CrScNbO₆ in P4₂nm, (1 0 0)-oriented surface, from the bulk band edges by ML-r2SCAN+U → ionization potential 7.0 eV
amorphous Si75H13C12 at 2.323 g/cm³ by ML-r2SCAN+rVV10 (remark: a learned potential made the glass) → E-modulus 118 GPa
Pd₅InSe in P4/mmm, single In ↔ Pd site swap, charge: 0 by ML-r2SCAN meta-GGA → swap energy ΔE_swap for two nearby atoms 1.7 eV
monolayer α-In2Se3 (octahedral In down) on In(101) by ML-r2SCAN+rVV10 with HSE06 band edges (remark: this method failed a lab check) → n-type SBH -0.6 eV